ML-HSE06 predicts that Ca<sub>3</sub>CdZnAs<sub>2</sub>S<sub>2</sub> (R-3m, No. 166) has a high-frequency relative permittivity of 7.21.
an ML model of a learned potential predicts that Ga<sub>42.9</sub>O<sub>42.9</sub>N<sub>14.3</sub> glass has a specific mass of 4.39 g/cc.
ML-r2SCAN gives Ta<sub>3</sub>Nb<sub>2</sub>Ga<sub>2</sub>Si<sub>3</sub> (C2/m, No. 12) a rigidity modulus of 108 GPa.
ML-r2SCAN+U predicts that Cu<sub>2</sub>NiMn<sub>3</sub>O<sub>8</sub> (Cm, No. 8) has a predicted band gap of 0.10 eV.
ML-r2SCAN predicts that a-Ta0.41Ti0.34Ge0.17Si0.08O2.205 (remark: a learned potential made the glass) has an ε<sub>s</sub> of 16.0.
ML-r2SCAN+rVV10 with HSE06 band edges gives Fd-3m MgAl2O4(111) on F-43m TaRuSb(100) a valence-band edge of MgAl<sub>2</sub>O<sub>4</sub> above that of TaRuSb of -3.51 eV.
ML-r2SCAN+rVV10 gives Ge<sub>5</sub>IrS<sub>4</sub> (P312, No. 149) a plasma energy of 2.11 eV.
ML-r2SCAN+rVV10 gives Mg<sub>24.5</sub>Zr<sub>17</sub>O<sub>58.5</sub> glass (remark: a learned potential made the glass) a gravimetric density of 4.28 g/cc.
ML-r2SCAN+rVV10 predicts that the Ni₂Si(100)/Tl₂PtCl₆(100) interface (remark: this method failed a lab check) has a work of separation per unit area of 0.82 J/m2.
ML-r2SCAN+rVV10 gives Ca3GeO2S2 (P4mm) a bulk modulus B of 69 GPa.
ML-r2SCAN gives the ScNi<sub>2</sub>Ga/N-terminated diamond(100) metal-semiconductor junction a specific interface energy γ<sub>i</sub> of 1.97 J/m2.
ML-r2SCAN+rVV10 gives a neutral Se monovacancy (V(Se)) in SmTl₉Se₆ (I4/m) (Se-rich) a formation energy E<sub>f</sub> of 2.55 eV.